tetragonal Ir2TiV5 in P-4m2, #115 | ML-DFT (r2SCAN) | absorption of a small sphere in water (400 to 700 nm) 10.4 μm²/μm³
cubic La3Pt6Zn2 in Im-3m, #229 | ML-DFT (r2SCAN) | absorption of a small sphere in water (400 to 700 nm) 15.7 μm²/μm³
rhombohedral HfIrSiTe6 in R-3m, #166 | ML-r²SCAN+rVV10 | absorption of a small sphere in water (400 to 700 nm) 11.9 μm²/μm³
Zr3Ti2V7H9 in P3m1 | ML-DFT (r2SCAN) | absorption of a small sphere in water (400 to 700 nm) 13.5 μm²/μm³
ZrRhMg2 in Cmcm | ML-DFT (r2SCAN) | absorption of a small sphere in water (400 to 700 nm) 17.3 μm²/μm³
monoclinic Bi5Ca12Pt6Si10 in C2/c, #15 | ML-r²SCAN+rVV10 | absorption of a small sphere in water (400 to 700 nm) 13.5 μm²/μm³
tetragonal Fe2MnMo6W3 in I4, #79 | ML-DFT (r2SCAN) | absorption of a small sphere in water (400 to 700 nm) 9.3 μm²/μm³
tetragonal Mg3PdSn4Sr2 in P-4m2, #115 | ML-DFT (r2SCAN) | absorption of a small sphere in water (400 to 700 nm) 15.8 μm²/μm³